| crystal | symmetry | method | reflectance at 450 nm [%] |
|---|---|---|---|
| LaMg₃Sn₂ | No. 12 | ML-r2SCAN | 56.8 |